At the ML-r2SCAN+rVV10 level, CaLaCu2 (space group R3m) (remark: probably metallic, and in good metals electrons carry most of the heat) shows a minimum lattice thermal conductivity of 0.40 W/(m K).
According to ML-r2SCAN+U, SrFeAsO6 (space group P312) has a minimum lattice thermal conductivity of 1.4 W/(m K).
According to ML-r²SCAN, AuBrO4 (space group I41/a) has a minimum lattice thermal conductivity of 0.57 W/(m K).
At the ML-r²SCAN level, intermetallic NbInIr6 (space group P-6m2) (remark: probably metallic, and in good metals electrons carry most of the heat) shows a minimum lattice thermal conductivity of 1.0 W/(m K).
According to ML-r²SCAN, intermetallic Sc4Mg5Ti (space group P4/mmm) (remark: probably metallic, and in good metals electrons carry most of the heat) has a minimum lattice thermal conductivity of 0.9 W/(m K).
According to ML-r²SCAN, tantalum mercury carbide (Ta7Hg2C6) (space group P-3m1) (remark: probably metallic, and in good metals electrons carry most of the heat) has a minimum lattice thermal conductivity of 1.1 W/(m K).
According to ML-r²SCAN, LiCu4(AsO4)3 (space group R-3) has a minimum lattice thermal conductivity of 1.3 W/(m K).
According to ML-r²SCAN, CuTi(PO4)2 (space group P1) has a minimum lattice thermal conductivity of 1.5 W/(m K).
According to ML-r²SCAN, intermetallic Li6Al2Ag12Sn (space group P-3) (remark: probably metallic, and in good metals electrons carry most of the heat) has a minimum lattice thermal conductivity of 0.62 W/(m K).
According to ML-r²SCAN, Sr6FePt (space group P-31c) (remark: probably metallic, and in good metals electrons carry most of the heat) has a minimum lattice thermal conductivity of 0.28 W/(m K).
At the ML-r2SCAN+rVV10 level, copper titanium sulfide (CuTiS3) (space group C2/m) (remark: probably metallic, and in good metals electrons carry most of the heat) shows a minimum lattice thermal conductivity of 0.76 W/(m K).
At the ML-r2SCAN+rVV10 level, Sr3MnO (space group Pm-3m) (remark: probably metallic, and in good metals electrons carry most of the heat) shows a minimum lattice thermal conductivity of 0.56 W/(m K).
According to ML-r²SCAN, lithium erbium tungsten oxide (LiErW2O8) (space group P2/c) has a minimum lattice thermal conductivity of 0.9 W/(m K).
According to ML-r²SCAN, calcium titanium oxide (CaTi2O5) (space group Cmcm) has a minimum lattice thermal conductivity of 1.6 W/(m K).
At the ML-r²SCAN level, Ta11In6Si4 (space group I4/mmm) (remark: probably metallic, and in good metals electrons carry most of the heat) shows a minimum lattice thermal conductivity of 0.75 W/(m K).
According to ML-r²SCAN, NbVCP (space group P63mc) (remark: probably metallic, and in good metals electrons carry most of the heat) has a minimum lattice thermal conductivity of 1.9 W/(m K).